# Output of a DFT surrogate for possibly hypothetical materials (not calculations)

a-GeAsTeSe (atomic ratio Ge:As:Te:Se = 25:30:34:11) was studied in an ML model of a learned potential, where its specific mass equals 4.96 g/cm3. Within an ML model of a learned potential, a-Si₁₉.₂Sr₁₀.₇Al₈.₄O₆₁.₇ is found to have a specific mass of 3.06 g/cm3. Within an ML model of a learned potential, a-La₂₅Ga₁₁.₇Ta₂.₃O₆₀.₉ is found to have a specific mass of 5.77 g/cm3. amorphous Al52Si34La14 oxide was studied in an ML model of a learned potential, where its specific mass equals 3.23 g/cm3. Within an ML model of a learned potential, a-Si₂₁.₅Al₈.₇Ta₇.₅O₃₇.₄N₂₄.₉ is found to have a specific mass of 4.02 g/cm3. Within an ML model of a learned potential, amorphous As37Si6Te50Se7 is found to have a specific mass of 5.04 g/cm3. a-Si₁₉.₉Ta₁₂.₆Sc₂.₄O₄₅.₆N₁₉.₅ was studied in an ML model of a learned potential, where its specific mass equals 4.66 g/cm3. a-GeAsSe (atomic ratio Ge:As:Se = 35:9:56) was studied in an ML model of a learned potential, where its specific mass equals 4.36 g/cm3. Within an ML model of a learned potential, a-GaGeSe (atomic ratio Ga:Ge:Se = 14:24:62) is found to have a specific mass of 4.39 g/cm3. amorphous Ge18S82 was studied in an ML model of a learned potential, where its specific mass equals 2.22 g/cm3. a-Si₃₃.₅Ta₁O₅₆.₉N₈.₅ was studied in an ML model of a learned potential, where its specific mass equals 2.52 g/cm3. Within an ML model of a learned potential, amorphous Sb71Y18Ti11 oxide is found to have a specific mass of 4.58 g/cm3. a-Si₂₈.₅Ta₄.₄Al₄.₁O₄₁N₂₂.₁ was studied in an ML model of a learned potential, where its specific mass equals 3.38 g/cm3. Within an ML model of a learned potential, amorphous Al54Sb46 oxide is found to have a specific mass of 3.94 g/cm3. a-GeTeS (atomic ratio Ge:Te:S = 51:30:19) was studied in an ML model of a learned potential, where its specific mass equals 4.77 g/cm3. a-SiTeS (atomic ratio Si:Te:S = 13:77:10) was studied in an ML model of a learned potential, where its specific mass equals 4.94 g/cm3. amorphous Si79Sr21 oxynitride with 18% N was studied in an ML model of a learned potential, where its specific mass equals 2.92 g/cm3. a-GeAsTe (atomic ratio Ge:As:Te = 14:25:61) was studied in an ML model of a learned potential, where its specific mass equals 5.27 g/cm3. amorphous La45Al34Si21 oxide was studied in an ML model of a learned potential, where its specific mass equals 4.55 g/cm3. amorphous Ge24As19Si6Ga41S10 was studied in an ML model of a learned potential, where its specific mass equals 4.60 g/cm3. Within an ML model of a learned potential, amorphous Al51Si33Y16 oxide is found to have a specific mass of 3.06 g/cm3. a-Si₃₃.₂Y₁.₇O₅₇.₃N₇.₈ was studied in an ML model of a learned potential, where its specific mass equals 2.46 g/cm3. Within an ML model of a learned potential, amorphous Si63Y37 oxynitride with 38% N is found to have a specific mass of 3.76 g/cm3. Within an ML model of a learned potential, amorphous Ge15As26Te59 is found to have a specific mass of 5.24 g/cm3.